Estimated by a model fitted to DFT

1. monoclinic HfO2, complex of an In atom occupying a Hf site and Nb substituting for Hf: ML-predicted HSE06 binding energy with the Fermi level at mid-gap 0.34 eV